Estimates for ideal, clean interfaces

Q: What does estimated r2SCAN+rVV10 give for ZrTe<sub>2</sub>(0001)/Nb<sub>5</sub>Te<sub>4</sub>(100)?
A: The work per unit area to separate the interface into two free surfaces is 0.2 J m-2.

Task: estimate the estimated r2SCAN+rVV10 result for I4/mmm ZrH2(112) on P41212 SiO2(001) (remark: this method failed a lab check: work of separation).
Answer: work per unit area to separate the interface into two free surfaces 2.3 J m-2

Task: estimate the estimated r2SCAN+rVV10 result for TaSi<sub>2</sub>(10-10)/Ni<sub>3</sub>C(10-14).
Answer: work per unit area to separate the interface into two free surfaces 5.5 J m-2

Task: estimate the estimated r2SCAN+rVV10 result for WSi<sub>2</sub>(110)/CaCd<sub>2</sub>As<sub>2</sub>(10-11) (remark: this method failed a lab check: work of separation).
Answer: work per unit area to separate the interface into two free surfaces 1.5 J m-2

Q: What does estimated r2SCAN+rVV10 give for Nb<sub>4</sub>AlC<sub>3</sub>(0001)/CoSi<sub>2</sub>(110)?
A: The work per unit area to separate the interface into two free surfaces is 4.5 J m-2.

Task: estimate the estimated r2SCAN+rVV10 result for ZrTe(10-10)/GaP(110) (remark: this method failed a lab check: work of separation).
Answer: work per unit area to separate the interface into two free surfaces 0.4 J m-2

Q: What does estimated r2SCAN+rVV10 give for P4/mbm YB4(100) on R-3m Ba2PCl(0001) (remark: this method failed a lab check: work of separation)?
A: The work per unit area to separate the interface into two free surfaces is 0.6 J m-2.

Task: estimate the estimated r2SCAN+rVV10 result for Fd-3m LaRh2(100) on Cmcm Sr2Ta2O7(010) (remark: this method failed a lab check: work of separation).
Answer: work per unit area to separate the interface into two free surfaces 1.1 J m-2

Q: What does estimated r2SCAN+rVV10 give for NdTe(100)/PrCd(100)?
A: The work per unit area to separate the interface into two free surfaces is 1.4 J m-2.

Q: What does estimated r2SCAN+rVV10 give for Sb(0001)/Li<sub>2</sub>O(111) (remark: this method failed a lab check: work of separation)?
A: The work per unit area to separate the interface into two free surfaces is 0.3 J m-2.

Task: estimate the estimated r2SCAN+rVV10 result for AgInS<sub>2</sub>(110)/Cu<sub>3</sub>TaSe<sub>4</sub>(110).
Answer: work per unit area to separate the interface into two free surfaces 0.7 J m-2

Q: What does estimated r2SCAN+rVV10 give for TiW(110) [bcc (110)]/B<sub>6</sub>As(10-11) (remark: this method failed a lab check: work of separation)?
A: The work per unit area to separate the interface into two free surfaces is 4 J m-2.

Task: estimate the estimated r2SCAN+rVV10 result for Fm-3m NdSe(100) on I4/mmm Hf3Te2(001).
Answer: work per unit area to separate the interface into two free surfaces 0.6 J m-2

Q: What does estimated r2SCAN+rVV10 give for Cmc21 SrBi2Ta2O9(100) on Fm-3m AgCl(100)?
A: The work per unit area to separate the interface into two free surfaces is 0.8 J m-2.

Task: estimate the estimated r2SCAN+rVV10 result for HgPo(100)/IrGe(011).
Answer: work per unit area to separate the interface into two free surfaces 1.4 J m-2

Task: estimate the estimated r2SCAN+rVV10 result for the Ti(0001)–B-terminated aluminium diboride-type MgB<sub>2</sub>(10−14) interface (remark: this method has passed no lab check, and failed one on pairs that react).
Answer: reversible work per unit area to separate the interface into two free surfaces 3.6 J m-2

Q: What does estimated r2SCAN+rVV10 give for cubic TaN(100)/LiPd(0001)?
A: The work per unit area to separate the interface into two free surfaces is 2.8 J m-2.

Q: What does estimated r2SCAN+rVV10 give for CaHI(001)/Ba<sub>2</sub>ZrO<sub>4</sub>(001)?
A: The work per unit area to separate the interface into two free surfaces is 0.3 J m-2.

Q: What does estimated r2SCAN+rVV10 give for R-3m Ti5Al2C3(0001) on F-43m BN(111)A (remark: this method failed a lab check: work of separation)?
A: The work per unit area to separate the interface into two free surfaces is 4.5 J m-2.

Task: estimate the estimated r2SCAN+rVV10 result for Ti<sub>2</sub>AlN(0001)/Tm(10-10).
Answer: work per unit area to separate the interface into two free surfaces 3.2 J m-2

Q: What does estimated r2SCAN+rVV10 give for PrMg(110)/CdF<sub>2</sub>(111) (remark: this method failed a lab check: work of separation)?
A: The work per unit area to separate the interface into two free surfaces is 2.3 J m-2.

Task: estimate the estimated r2SCAN+rVV10 result for BaNb<sub>7</sub>O<sub>9</sub>(001)/PtGe<sub>2</sub>(110).
Answer: work per unit area to separate the interface into two free surfaces 1 J m-2

Task: estimate the estimated r2SCAN+rVV10 result for the Cu<sub>3</sub>Au(111)–rock salt-type TaC(001) interface (remark: this method has passed no lab check, and failed one on pairs that react).
Answer: reversible work per unit area to separate the interface into two free surfaces 2.2 J m-2

Q: What does estimated r2SCAN+rVV10 give for P4mm PbTiO3(100) on Fm-3m HgF2(110)?
A: The work per unit area to separate the interface into two free surfaces is 1.6 J m-2.

Task: estimate the estimated r2SCAN+rVV10 result for Fe(110)/LaOCl(001) (remark: this method failed a lab check: work of separation).
Answer: work per unit area to separate the interface into two free surfaces 0.6 J m-2

Q: What does estimated r2SCAN+rVV10 give for AuZn(100)/PtSb(10-10)?
A: The work per unit area to separate the interface into two free surfaces is 1.7 J m-2.

Q: What does estimated r2SCAN+rVV10 give for LaCuO<sub>3</sub>(01-12)/YB<sub>2</sub>(11-20)?
A: The work per unit area to separate the interface into two free surfaces is 5.8 J m-2.

Task: estimate the estimated r2SCAN+rVV10 result for TaB(001)/Y<sub>2</sub>C(0001).
Answer: work per unit area to separate the interface into two free surfaces 2.7 J m-2

Q: What does estimated r2SCAN+rVV10 give for Mo(110)/CaTe(100) (remark: this method failed a lab check: work of separation)?
A: The work per unit area to separate the interface into two free surfaces is 1.4 J m-2.

Q: What does estimated r2SCAN+rVV10 give for P21/m MoTe2(001) on Cmcm CaAg(010)?
A: The work per unit area to separate the interface into two free surfaces is 1.1 J m-2.

Task: estimate the estimated r2SCAN+rVV10 result for the Re(0001)–Co2Si-type Ni<sub>2</sub>Si(210) interface (remark: this method has passed no lab check, and failed one on pairs that react).
Answer: reversible work per unit area to separate the interface into two free surfaces 4.3 J m-2

Task: estimate the estimated r2SCAN+rVV10 result for P-3m1 CaCd2P2(0001) on I-42d CuPN2(100).
Answer: work per unit area to separate the interface into two free surfaces 1.8 J m-2